Estimates from a network trained on simulations for known or invented materials (not calculations).

## Ra2Na21Pa2P7O35 [No. 173]
ML-r2SCAN results
maximum piezoelectric coupling k² for the thickness mode: 0.8 %